PaPdLiSe3 in Cmcm, #63
functional: ML-r2SCAN+rVV10
hole effective mass: 1.3 m_e

C22H28PtN2O10 in P-1, #2
functional: ML-r2SCAN+rVV10
hole effective mass: 11 m_e

C7H7N3O3 in P1, #1
functional: ML-r2SCAN+rVV10
hole effective mass: 6 m_e

C8H9BrN2O4 in P-1, #2
functional: ML-r2SCAN+rVV10
hole effective mass: 8 m_e